Approximate values: calculated results with some random noise added.

Method: approximate r2SCAN+rVV10; property: work of separation per unit area; structure: the cubic Li2Se (111)/rhombohedral BaSnF6 (11-20) interface; value: about 0.65 J m⁻².
For the cubic Laves phase MgCu2 (100)/cubic LuS (100) interface, the work of separation per unit area expected from approximate r2SCAN+rVV10 is 1.86 J m⁻².
Using approximate r2SCAN+rVV10, we find that the work of separation per unit area for the TiSi2 (021) (Cmcm)/tetragonal Dy2O2Te (103) interface (remark: this method failed a lab check: work of separation) is about 0.7 J m⁻².
What does approximate r2SCAN+rVV10 give for the work of separation per unit area of the rhombohedral Ga2O3 (10-11)/orthorhombic YAlO3 (110) interface? 2.86 J m⁻².
The work of separation per unit area obtained with approximate r2SCAN+rVV10 for the InSe (0001) (P63/mmc)/hexagonal Li3P (0001) interface is about 0.76 J m⁻².
Density functional theory with approximate r2SCAN+rVV10 puts the work of separation per unit area for the monoclinic La2Si2O7 (011)/tetragonal CaMoO4 (001) interface at 1.2 J m⁻².
For the tetragonal Mo3B2 (201)/tetragonal AgAlS2 (101) interface (remark: this method failed a lab check: work of separation), the work of separation per unit area expected from approximate r2SCAN+rVV10 is 1.7 J m⁻².
The short answer is that the approximate r2SCAN+rVV10 work of separation per unit area for the hexagonal YCu5 (10-10)/orthorhombic BiTaO4 (100) interface (remark: this method failed a lab check: work of separation) is 2.08 J m⁻².
The approximate r2SCAN+rVV10 value of the interface separation energy for a Cu (001) coating on WO3 (010) (monoclinic tungsten trioxide type) (remark: this method failed a lab check: a work of adhesion's change between two substrates) is 0.27 J m⁻².
According to approximate r2SCAN+rVV10, the work of separation per unit area for the face-centered cubic Pd (100)/cubic TiPtGe (100) interface (remark: this method failed a lab check: work of separation) equals 4.2 J m⁻².
With exchange and correlation described by approximate r2SCAN+rVV10, the work of separation per unit area for the antifluorite Rh2P (110)/half-Heusler YNiSb (110) interface (remark: this method failed a lab check: work of separation) is 2.32 J m⁻².
